ML-r2SCAN+rVV10 shifted to the HSE06 gap gives C18H16ClAsO4 in P2_1, No. 4 a V_d of 22.